These calculated values have been blurred a little, so none is exact.

Applied to a Pm$\bar{3}$m ScPt$_3$(110)/I4$_1$md tantalum phosphide (001) junction, approximate r²SCAN+rVV10 gives the work of separation as 4.9 J/m².
Here the binding energy (positive if they attract) (between neutral defects) for the V$_\text{N}$–C$_\text{B}$ pair in boron nitride (F$\bar{4}$3m, cubic) (remark: C_B–v_N can rearrange into a lower defect; v_N can rearrange into a lower defect) is given by approximate HSE06 as 3.5 eV.
System: vacancy-assisted diffusion of substitutional Si on In sites in bixbyite indium sesquioxide (Ia$\bar{3}$, cubic, q=-2); functional: approximate r2SCAN; migration barrier (in all three dimensions): 2.2 eV.
Q: What is the approximate dielectric-dependent hybrid+SOC electron barrier from the first layer into the second for the lead metastannate/lanthanum scandate heterojunction, (001) orientation, at the in-plane lattice constant of KTaO$_3$ (remark: this method failed a lab check: barrier for electrons)? A: 2.61 eV.
The value we adopt for the approximate r2SCAN lowest energy found relative to the nearest pair (charge +3, 3.23 Å apart) of the Sn$_\text{Zn}$–Cl$_\text{O}$ pair in zinc(II) oxide is about -0.59 eV.
Turning to C hopping between interstitial positions in hcp titanium (P6$_3$/mmc, hexagonal), the approximate r2SCAN upper bound on the migration barrier (in all three dimensions) amounts to about 1.99 eV.
The approximate r²SCAN (VASP, relaxed, cutoff ev: 420, force limit: 0.015, spin orbit: False) functional places the segregation energy from the bulk for Sb for Si in plane 2 (site 4, with 3 Ti and 3 Si as neighbours) at a contact of amorphous Ti0.50Si0.50 on Si, sample 14 at about -0.81 eV.
The hole barrier from the lower sheet into the upper obtained with approximate r²SCAN+rVV10 with HSE06 band edges for platinum dioxide/hafnium nitride chloride bilayer (remark: this method failed a lab check: barrier for holes) is 0.9 eV.
The short answer is that the approximate r²SCAN+rVV10 with HSE06 band edges valence offset (film less substrate) for the Fd$\bar{3}$m lanthanum hafnate (110)/Pnnm platinum dioxide (010) interface is -0.15 eV.
We report the approximate r²SCAN+rVV10 with HSE06 band edges valence offset (film less substrate) for R-3 ZnPdF6(01-12) on R-3c Ga2O3(01-12) as about -0.4 eV.
Modelling vacancy-assisted diffusion of substitutional Au on Nb sites in niobium metal with approximate r2SCAN, one finds that the solute-vacancy binding energy (positive if they attract) is 0.3 eV.
Within the approximate r²SCAN+rVV10 with HSE06 band edges approximation, the conduction offset (film less substrate) for the P6$_3$/mmc tungsten diselenide (0001)/I4/mmm tin(IV) fluoride (001) interface takes the value 1.50 eV.
